{"compound": "Ba5Pt2O9", "space_group": "P321", "system": "H on O's site", "method": "ML-HSE06", "remark": "further charges may be stable", "(0/−) acceptor level above the valence band [eV]": 1.77}
{"compound": "Zr2Pd/BAs (001)", "method": "ML-r2SCAN", "specific interface energy γ_i [J/m^2]": -0.01}
{"compound": "C18H15N3O4", "space_group": "P-1", "method": "ML-r2SCAN+rVV10", "average electron effective mass [m_e]": 8.4}
{"compound": "NbO/diamond (001)", "method": "ML-r2SCAN", "specific interface energy γ_i [J/m^2]": 2.84}
{"compound": "Nb35V4Zn5Pb14S14", "space_group": "P3m1", "method": "ML-r2SCAN+rVV10", "bulk modulus B_0 [GPa]": 119}
{"compound": "ZrO(OH)2", "space_group": "P21/c", "system": "(001) surface plane", "method": "ML-r2SCAN", "γ_surf [J/m^2]": 0.66}
{"compound": "InGeSe", "space_group": "R-3m", "system": "neutral In vacancy, In-rich", "method": "ML-r2SCAN", "defect formation enthalpy ΔH_f [eV]": 2.59}
{"compound": "MnIn2F6", "space_group": "Imma", "method": "ML-r2SCAN", "m_h [m_e]": 3.9}
{"compound": "P (phosphorus)", "space_group": "P-1", "system": "substitutional Si (Si_P), in the growth limit that most favours this defect", "method": "ML-r2SCAN+rVV10 with HSE06 band edges", "remark": "further charges may be stable", "formation energy ΔE_f with the Fermi level at the center of the bandgap [eV]": 1.25}
{"compound": "V3Cr5", "space_group": "P4/mmm", "system": "(211) surface plane", "method": "ML-r2SCAN", "γ_surf [J/m^2]": 2.66}
{"compound": "HfSc2O5", "space_group": "P21/c", "system": "temperature: 300", "method": "ML-r2SCAN", "isotopically pure average lattice thermal conductivity at room temperature (r2SCAN, BTE) [W/(m·K)]": 3.7}
{"compound": "amorphous SiO2–HfO2 dielectric stack whose Pr–Tl–O interlayer contains 3.6×10¹⁴ cations per square centimetre (50% Pr and 50% Tl)", "method": "ML-r2SCAN", "remark": "a learned potential made the glass; this method failed a lab check; the HfO2 is largely crystalline", "threshold voltage shift [V]": -0.893}
{"compound": "Rb2TlI3", "space_group": "C2/m", "system": "(20-1) surface plane", "method": "ML-r2SCAN+rVV10", "γ_surf [J/m^2]": 0.19}
{"compound": "AlSe2", "space_group": "P-1", "system": "(010) surface plane", "method": "ML-r2SCAN+rVV10", "ionization potential (IP) [eV]": 5.47}
{"compound": "LaRhSi2", "space_group": "I213", "method": "ML-r2SCAN", "Drude plasma energy ħΩ_p [eV]": 2.10}
{"compound": "Li9La2Mo5N15", "space_group": "Pccn", "system": "(021) surface plane", "method": "ML-r2SCAN", "ionization potential (IP) [eV]": 4.33}
{"compound": "junction between Si1−xGex (x = 0.9375) and Si1−xGex (x = 0.625), pseudomorphic on Si0.4375Ge0.5625(001)", "method": "ML-HSE06 + spin-orbit coupling", "remark": "this method failed a lab check", "valence band offset of Si0.0625Ge0.9375 with respect to Si0.375Ge0.625 [eV]": 0.33}
{"compound": "NbB2 on ZnS(110)", "method": "ML-r2SCAN", "specific interface energy γ_i [J/m^2]": 0.99}
{"compound": "SrSnO3/LaScO3 on PbHfO3(001)", "method": "an ML model of a dielectric-dependent hybrid + spin-orbit coupling", "remark": "this method failed a lab check", "conduction band offset of LaScO3 with respect to SrSnO3 [eV]": 2.64}
{"compound": "CsPuW3ClO8", "space_group": "P-31c", "method": "ML-r2SCAN", "predicted E_g [eV]": 0.03}
{"compound": "Ca2LaY3Se8", "space_group": "P21/m", "system": "(001) surface plane", "method": "ML-r2SCAN", "γ_surf [J/m^2]": 0.57}
{"compound": "Ba3ZnOs2O9", "space_group": "P-3m1", "system": "temperature: 300", "method": "ML-r2SCAN", "isotopically pure average lattice thermal conductivity at room temperature (r2SCAN, BTE) [W/(m·K)]": 5.3}
{"compound": "Ba3Ca6Sn4Ge2O21", "space_group": "P-1", "system": "(212) surface plane", "method": "ML-r2SCAN", "γ_surf [J/m^2]": 1.12}
{"compound": "V(CO3)2 (vanadium(IV) carbonate)", "space_group": "P21/c", "system": "(101) surface plane, from the bulk band edges", "method": "ML-HSE06", "ionization potential (IP) [eV]": 9.16}